Neural-network predictions for real and hypothetical materials.

When indium on the aluminum site in ordered In<sub>0.2</sub>Al<sub>0.8</sub>Sb (space group Imm2) (Δμ at the growth limit of lowest defect ΔH<sub>f</sub>) is calculated with ML-r2SCAN+rVV10 with HSE06 band edges (remark: further charges may be stable), the E<sub>form</sub> (E<sub>F</sub> at midgap) is -0.01 eV.

We ran an ML model of the study of a defect (r2SCAN, against HSE06's band edges, with one trapped carrier's self-interaction removed) on N on O's site in NaPtRhO4 (space group Pnma) (remark: further charges may be stable) and found that its energy of formation of the defect with the Fermi energy at the gap centre, in the growth limit that favours it is 2.71 eV.

We ran an ML model of the study of a defect (r2SCAN, against HSE06's band edges) on a hydrogen interstitial in Ge<sub>2</sub>Pb<sub>3</sub>Se<sub>6</sub> (space group R-3c) (remark: further charges may be stable) and found that its energy of formation of the defect with the Fermi energy at the gap centre, in the growth limit that favours it is 1.12 eV.

When a gallium vacancy in GaO<sub>3</sub>Si (space group P-31m) (Δμ at the growth limit of lowest defect ΔH<sub>f</sub>) is calculated with ML-r2SCAN with HSE06 band edges (remark: further charges may be stable), the E<sub>form</sub> (E<sub>F</sub> at midgap) is 5.85 eV.

When interstitial N in Cu2CdSiSe4 (space group Pmn21) is calculated with an ML model of the study of a defect (r2SCAN, against HSE06's band edges) (remark: further charges may be stable), the energy of formation of the defect with the Fermi energy at the gap centre, in the growth limit that favours it is 3.73 eV.

We ran an ML model of the study of a defect (r2SCAN+rVV10, against HSE06's band edges) on a copper interstitial in BiSbTe<sub>3</sub> (space group P2/m) (remark: further charges may be stable) and found that its energy of formation of the defect with the Fermi energy at the gap centre, in the growth limit that favours it is 0.59 eV.

We ran ML-r2SCAN+rVV10 with HSE06 band edges on an yttrium vacancy in Se<sub>3</sub>Y<sub>2</sub> (space group C2/m) (Δμ at the growth limit of lowest defect ΔH<sub>f</sub>) (remark: further charges may be stable) and found that its E<sub>form</sub> (E<sub>F</sub> at midgap) is 1.94 eV.

We ran ML-r2SCAN+rVV10 with HSE06 band edges on indium on the cadmium site in BeCdTe<sub>2</sub> (space group I-42d) (Δμ at the growth limit of lowest defect ΔH<sub>f</sub>) (remark: further charges may be stable) and found that its E<sub>form</sub> (E<sub>F</sub> at midgap) is 0.64 eV.